A fitted model's guesses

With ML-r²SCAN, we obtain for SnAl2Zr2 (I4/mmm, tetragonal) a L* value of 77.